ML estimates (not simulated directly).

glassy SiO2–Al2O3–TiO2 (85.7 mol% SiO2, 9.9 mol% Al2O3, 4.4 mol% TiO2)
functional: ML-DFT-HSE06
remark: a learned potential made the glass
estimated bandgap with tail states: 4.96 eV

amorphous Ga15Te80S5
functional: ML-r²SCAN+D3
remark: a learned potential made the glass
estimated band gap excluding tail states: 0.91 eV

glassy As12S88 (at.%)
functional: ML-DFT-HSE06
remark: a learned potential made the glass
estimated band gap excluding tail states: 3.09 eV

glassy Si31Sb21S48 (at.%)
functional: ML-DFT-HSE06
remark: a learned potential made the glass
estimated band gap excluding tail states: 2.34 eV

glassy SiO2–Ta2O5–SrO (62.2 mol% SiO2, 22 mol% Ta2O5, 15.9 mol% SrO)
functional: ML-DFT-r2SCAN
remark: a learned potential made the glass
estimated bandgap with tail states: 3.95 eV

glassy As37Se29S34 (at.%)
functional: ML-r²SCAN+D3
remark: a learned potential made the glass
estimated band gap excluding tail states: 1.86 eV

glassy Y2O3–TiO2–La2O3–SiO2 (27.1 mol% Y2O3, 44.3 mol% TiO2, 15.7 mol% La2O3, 12.9 mol% SiO2)
functional: ML-DFT-HSE06
remark: a learned potential made the glass
estimated bandgap with tail states: 4.67 eV

amorphous Si98Y2 oxide
functional: ML-DFT-r2SCAN
remark: a learned potential made the glass
estimated bandgap with tail states: 5.28 eV

amorphous Ga36Ge18Si12Sb25Se9
functional: ML-DFT-HSE06
remark: a learned potential made the glass
estimated band gap excluding tail states: 1.61 eV

glassy SiO2–SrO–Al2O3 (46 mol% SiO2, 39.1 mol% SrO, 14.9 mol% Al2O3)
functional: ML-DFT-HSE06
remark: a learned potential made the glass
estimated bandgap with tail states: 5.33 eV

glassy Ga19Ge32Te49 (at.%)
functional: ML-DFT-HSE06
remark: a learned potential made the glass
estimated band gap excluding tail states: 1.45 eV

glassy Sb8Te61Se31 (at.%)
functional: ML-r²SCAN+D3
remark: a learned potential made the glass
estimated band gap excluding tail states: 0.91 eV

amorphous As25Si10Se36Te29
functional: ML-DFT-HSE06
remark: a learned potential made the glass
estimated band gap excluding tail states: 1.87 eV

glassy Si0.42Sr0.37Sc0.21O0.76N0.51
functional: ML-DFT-r2SCAN
remark: a learned potential made the glass
estimated bandgap with tail states: 2.82 eV

amorphous Sb59Y27Sr14 oxynitride with 5% N
functional: ML-DFT-HSE06
remark: a learned potential made the glass
estimated bandgap with tail states: 3.60 eV

glassy SiO2–Al2O3–TiO2 (65.4 mol% SiO2, 28.2 mol% Al2O3, 6.4 mol% TiO2)
functional: ML-DFT-r2SCAN
remark: a learned potential made the glass
estimated bandgap with tail states: 3.31 eV

glassy Ga36Si10As16Te29Se9 (at.%)
functional: ML-DFT-HSE06
remark: a learned potential made the glass
estimated band gap excluding tail states: 1.87 eV

glassy As27S73 (at.%)
functional: ML-DFT-HSE06
remark: a learned potential made the glass
estimated band gap excluding tail states: 2.82 eV

glassy Si14Te32Se54 (at.%)
functional: ML-DFT-HSE06
remark: a learned potential made the glass
estimated band gap excluding tail states: 1.81 eV

glassy SiO2–Al2O3–Ta2O5 (71.8 mol% SiO2, 15.4 mol% Al2O3, 12.8 mol% Ta2O5)
functional: ML-DFT-HSE06
remark: a learned potential made the glass
estimated bandgap with tail states: 4.99 eV

amorphous Sb61Sr39 oxynitride with 14% N
functional: ML-DFT-r2SCAN
remark: a learned potential made the glass
estimated bandgap with tail states: 2.48 eV

amorphous Sr46Si28Ta26 oxynitride with 27% N
functional: ML-DFT-r2SCAN
remark: a learned potential made the glass
estimated bandgap with tail states: 3.02 eV

glassy As29Sb9Se62 (at.%)
functional: ML-DFT-HSE06
remark: a learned potential made the glass
estimated band gap excluding tail states: 2.07 eV

glassy Ge38Sb11Te43S8 (at.%)
functional: ML-r²SCAN+D3
remark: a learned potential made the glass
estimated band gap excluding tail states: 1.02 eV